A fitted model's guesses for materials that may not exist

We ran ML-r²SCAN shifted to the HSE06 gap on Zn(BH4)2 (P42nm) and found that its refractive-index anisotropy at 589 nm is 0.026. We ran ML-hybrid DFT (HSE06) on NbO5V (Pna21) and found that its clamped-ion polarisability is 14.7 Å³ per formula unit. We ran ML-DFT (r2SCAN) on Ga4CuSr2Si3 (P-4m2) and found that its imaginary part of the interband dielectric function at 5 eV is 7.00. We ran ML-r²SCAN+rVV10 on PtYI (P-3m1) and found that its hole effective mass m_h* in the (001) plane is 0.87 m0. We ran ML-HSE06, of the electrons alone, at long wavelengths on Cs2Sn3O6(O2) (C2/m) and found that its refractive index anisotropy (Δn) is 0.157. We ran ML-HSEsol on Au7IrGe8Sb12P4 (P1) and found that its magnetization is 0.010 T. When Sr2TeMoO6 (P63/mmc) is calculated with ML-r²SCAN shifted to the HSE06 gap, the refractive index at 589 nm is 2.29. We ran ML-hybrid DFT (HSE06) on Ga9Tl2KTe12 (Cm) and found that its estimated minimum direct energy gap is 1.54 eV. We ran ML-DFT (r2SCAN) on Ba3RhZn2 (Pnma) and found that its Poisson's ratio is 0.324. When CdRhCsH6 (P312) is calculated with ML-r²SCAN with spin–orbit coupling, the CB spin-splitting coefficient α is 0.2725 eV Å. When Pd3Zn2O8 (C2/m) (temperature: 300 K) is calculated with ML-DFT (r2SCAN), the median v_g (heat carriers) is 3.15 km/s. When a-Ir3N2 is calculated with ML-DFT (r2SCAN) (remark: a learned potential made the glass), the bond length (mean) is 2.508 Å.